Estimates, from a fitted model

For each compound: ML-estimated electrical resistivity [μΩ·cm]; ML-estimated thermal conductivity k [W/(cm K)]; ML-estimated coefficient of linear thermal expansion [ppm/°C]; ML-estimated Debye temperature θ_D [K]; ML-estimated highest optical phonon frequency [cm⁻¹]
BiSn (space group R-3m): 38.9 0.209 17.3 145 106
Co2SiNi: 29.3 0.311 12.1 450 336
Mo0.84Nb0.16 (space group Im-3m): 6.8 1.19 5.8 433 270
FePrB4 (space group Pbam): 82 0.125 7.8 670 881
In4MoHf: 55 0.154 12.2 229 222
Pd1.36Au2.64: 3.68 2.01 13.0 206 165
Dy6ZrGa2: 170 0.0308 11.3 209 169
CeZn2Ge2 (space group I4/mmm): 69 0.130 16.3 292 244
Ni2Te2As: 53 0.164 14.4 208 275
Se2Pt3Pb5: 83 0.099 14.7 151 153
RuNi3Gd (space group Pm-3m): 60 0.159 10.0 308 282
LuAsPd2: 95 0.090 14.4 210 192
Ti6Pd: 76 0.128 10.3 378 293
Cu9PrSi4: 27.8 0.282 14.2 387 378
Ge7Co3: 43.1 0.172 14.0 404 304
Mo2CoCe: 69 0.112 8.1 232 270
IrAl3Ca2: 54 0.164 13.3 345 357
PrB5.76Se0.24: 20.6 0.52 6.2 682 1169
Ce0.9Pr0.1: 113 0.074 7.4 135 183
Rh4Sr3Ge13: 127 0.076 13.4 283 254
Au3Tl7Er: 51 0.150 22.3 122 138
Pt2Fe2SmC: 208 0.057 9.7 283 537
Fe2Bi3: 269 0.0415 18.3 163 183
Pt3MgC: 91 0.104 10.0 209 636